CePdZn2 (Cmcm), (110) surface
functional: ML-r²SCAN
work function: 2.91 eV